Surrogate-model predictions

SrSn(010) covered by Pt(111); ML-predicted r2SCAN+rVV10; W_sep 2.43 J m⁻²
P63/mmc NiAs(10-10) on R-3m MoB2(01-12); ML-predicted r2SCAN+rVV10; W_sep 2.32 J m⁻²
NdCd(110) covered by Ni₃C(101̄4); ML-predicted r2SCAN+rVV10; W_sep 3.42 J m⁻²
RbLuO₂(101̄4) covered by Pa(110); ML-predicted r2SCAN+rVV10 (remark: this method failed a lab check: work of separation); W_sep 1.66 J m⁻²
ScPd₃(110) covered by ScNi₂(110); ML-predicted r2SCAN+rVV10; W_sep 4.33 J m⁻²
Pr₂O₂Se(011̄1) covered by Li₂Te(111); ML-predicted r2SCAN+rVV10; W_sep 0.56 J m⁻²
Al₄C₃(0001) covered by BaSnO₃(100); ML-predicted r2SCAN+rVV10; W_sep 1.81 J m⁻²
TbZn(110) covered by Fe₃Al(110); ML-predicted r2SCAN+rVV10; W_sep 3 J m⁻²
HfTe₃(001) covered by CuAu₃(111); ML-predicted r2SCAN+rVV10; W_sep 0.99 J m⁻²
CuSbS₂(001) covered by PdHg(101); ML-predicted r2SCAN+rVV10 (remark: this method failed a lab check: work of separation); W_sep 0.99 J m⁻²
Fm-3m Ir(111) on P63/mmc V2AlC(0001); ML-predicted r2SCAN+rVV10; W_sep 6.61 J m⁻²
La₄O₄Se₃(100) covered by Sn(110); ML-predicted r2SCAN+rVV10 (remark: this method failed a lab check: work of separation); W_sep 0.59 J m⁻²